interface between TaPt and a-HfO₂ | ML-r2SCAN meta-GGA (remark: a learned potential made the glass) | unrelaxed work of adhesion: 3.06 J/m²
interface between Fe₃Mn and a-Al₂O₃ | ML-r2SCAN meta-GGA (remark: a learned potential made the glass) | unrelaxed work of adhesion: 2.04 J/m²
Al3Sr on amorphous HfO2 | ML-r2SCAN meta-GGA (remark: a learned potential made the glass) | unrelaxed work of adhesion: 1.93 J/m²
interface between largely disordered Mg₃Nb and a-Al₂O₃ | ML-r2SCAN meta-GGA (remark: a learned potential made the glass) | unrelaxed work of adhesion: 2.41 J/m²
interface between Tc₃Ru and a-HfO₂, interfacial oxygen 2 nm⁻² | ML-r2SCAN meta-GGA (remark: a learned potential made the glass) | unrelaxed work of adhesion: 2.53 J/m²
interface between MnV₃ and a-HfO₂ | ML-r2SCAN meta-GGA (remark: a learned potential made the glass) | unrelaxed work of adhesion: 3.36 J/m²
interface between crystalline Ni₃Au and a-HfO₂ | ML-r2SCAN meta-GGA (remark: a learned potential made the glass) | unrelaxed work of adhesion: 1.19 J/m²
interface between Ir₃Sc and a-SiO₂ | ML-r2SCAN meta-GGA (remark: a learned potential made the glass) | unrelaxed work of adhesion: 1.74 J/m²
interface between AuNb and a-HfSiO₄, interfacial oxygen 4.5 nm⁻² | ML-r2SCAN meta-GGA (remark: a learned potential made the glass) | unrelaxed work of adhesion: 1.69 J/m²
interface between In₃Zr and a-ZrO₂ | ML-r2SCAN meta-GGA (remark: a learned potential made the glass) | unrelaxed work of adhesion: 1.03 J/m²
interface between Zn₃Y and a-SiO₂ | ML-r2SCAN meta-GGA (remark: a learned potential made the glass) | unrelaxed work of adhesion: 1.48 J/m²
interface between W₃Ga and a-ZrO₂, interfacial oxygen 4.5 nm⁻² | ML-r2SCAN meta-GGA (remark: a learned potential made the glass) | unrelaxed work of adhesion: 2.99 J/m²
interface between crystalline Nb₃AgN₄ and a-HfO₂, interfacial oxygen 2 nm⁻² | ML-r2SCAN meta-GGA (remark: a learned potential made the glass) | unrelaxed work of adhesion: 3.44 J/m²
interface between Cu₃Sn and a-ZrO₂ | ML-r2SCAN meta-GGA (remark: a learned potential made the glass) | unrelaxed work of adhesion: 0.51 J/m²
interface between largely disordered Be₃Ni and a-Al₂O₃ | ML-r2SCAN meta-GGA (remark: a learned potential made the glass) | unrelaxed work of adhesion: 2.95 J/m²
crystalline TlTi on amorphous ZrO2 | ML-r2SCAN meta-GGA (remark: a learned potential made the glass) | unrelaxed work of adhesion: 2.41 J/m²